At the ML-r²SCAN+D3 level, a-Ga44Se32Te24 (remark: a learned potential made the glass) shows a formation energy per atom (ΔEf) of -0.46 eV per atom.
According to ML-r²SCAN+D3, a-As32Ta15Se53 (remark: a learned potential made the glass) has a formation energy per atom (ΔEf) of -0.31 eV per atom.
At the ML-r²SCAN level, amorphous 63.8SiO2–22.7La2O3–13.5MgO (mol%) (remark: a learned potential made the glass) shows a formation energy per atom (ΔEf) of -3.26 eV per atom.
At the ML-r²SCAN level, amorphous 62.5MgO–33.3SiO2–4.2Ta2O5 (mol%) (remark: a learned potential made the glass) shows a formation energy per atom (ΔEf) of -2.93 eV per atom.